* Ba3MgO9Ru2 (P6_3/mmc, #194), (0001) face, from the bulk band edges: ML-r2SCAN E_vac − E_VBM 3.91 eV
* ZnSiO3 (zinc metasilicate) (Pbca, #61), (100) face, from the bulk band edges: ML-HSE06 E_vac − E_VBM 7.86 eV
* LiO4Rb2Ta (Fddd, #70), (012) face, from the bulk band edges: ML-r2SCAN+rVV10 E_vac − E_VBM 5.22 eV
* Ba3GaSb3 (Cmce, #64), (010) face, from the bulk band edges: ML-HSE06 E_vac − E_VBM 3.22 eV
* MgFe2O4 (magnesium ferrite) (Cmm2, #35), (111) face, from the bulk band edges: ML-r2SCAN E_vac − E_VBM 5.94 eV
* Pb2Sb2O7 (Naples yellow) (Cmc2_1, #36), (010) face, from the bulk band edges: ML-HSE06 E_vac − E_VBM 6.71 eV
* Ra6Zn3SiSnB6O22 (R-3), (11-20) surface, from the bulk band edges: ML-r2SCAN E_vac − E_VBM 4.02 eV
* Ni3V2O8 (nickel orthovanadate) (P-1, #2), (010) face, from the bulk band edges: ML-HSE06 E_vac − E_VBM 7.92 eV
* Ca2Cu2Te3 (Pnma), (011) surface, from the bulk band edges: ML-HSE06 E_vac − E_VBM 4.62 eV
* GeMgN5Sc3 (R3m, #160), (11-23) face, from the bulk band edges: ML-r2SCAN E_vac − E_VBM 4.01 eV
* ordered CaSe0.8S0.2 (Immm, #71), (011) face, from the bulk band edges: ML-HSE06 E_vac − E_VBM 5.24 eV
* AgBaBeS4Y (C2/c, #15), (20-1) face, from the bulk band edges: ML-r2SCAN E_vac − E_VBM 5.16 eV